A fitted model's guesses for possibly hypothetical materials

[ML-r2SCAN+rVV10] CuZn (110)/rock salt-structured NaCl (001) interface (remark: this method failed a lab check): work of separation = 0.29 J/m²
[ML-r2SCAN+rVV10] Pb (001)/Co-ended FeSi-structured CoSi (111) interface (remark: this method failed a lab check): work of separation = 1.62 J/m²
[ML-r2SCAN+rVV10] Sb (0001)/N-ended antiperovskite-structured Ti₃AlN (001) interface (remark: this method failed a lab check): work of separation = 1.01 J/m²
[ML-r2SCAN+rVV10] Tl (0001)/HfO₂ (111) (baddeleyite type) interface (remark: this method failed a lab check): work of separation = 0.47 J/m²
[ML-r2SCAN+rVV10] Pd (001)/B-ended rhombohedral MoB2-structured MoB₂ (0001) interface (remark: this method failed a lab check): work of separation = 4.09 J/m²
[ML-r2SCAN+rVV10] CuAu (101)/wurtzite-structured ZnO (101̄0) interface (remark: this method failed a lab check): work of separation = 1.40 J/m²
[ML-r2SCAN+rVV10] Mo (110)/B-ended rhombohedral MoB2-structured MoB₂ (0001) interface (remark: this method failed a lab check): work of separation = 5.35 J/m²
[ML-r2SCAN+rVV10] CuPd (110)/TaN-ended ε-Fe2N-structured Ta₂N (1̄21̄1) interface (remark: this method failed a lab check): work of separation = 3.91 J/m²
[ML-r2SCAN+rVV10] Au (111)/B-type pentoxide-structured Ta₂O₅ (100) interface (remark: this method failed a lab check): work of separation = 0.58 J/m²
[ML-r2SCAN+rVV10] Co (0001)/fluorite-structured SrF₂ (111) interface (remark: this method failed a lab check): work of separation = 0.50 J/m²
[ML-r2SCAN+rVV10] Au(001) on LaScO3(100) (orthorhombic perovskite structure) (remark: this method failed a lab check): work of separation = 1.01 J/m²
[ML-r2SCAN+rVV10] La(111) on Sr-ended SrMoO3(001) (cubic perovskite structure) (remark: this method failed a lab check): work of separation = 1.43 J/m²